These calculated values have been blurred a little, so none is exact

formula  case  functional  remark  complex binding energy, C_O(+4) + Zr_Hf(0) → C_O–Zr_Hf(+4) [eV]
ferroelectric orthorhombic HfO2  C_O substitution next to Zr at a Hf site  approximate HSE06  the host may rearrange around C_O–Zr_Hf(+4); C_O–Zr_Hf(+4) may not be converged; the host may rearrange around C_O(+4)  -0.18